Sr2TeCoO6 (I4/m), at 300 K
functional: ML-r2SCAN+U
median free path (heat carriers): 6 nm

CrKSb2S7 (#5), at T = 300 K
functional: ML-r2SCAN
median free path (heat carriers): 6 nm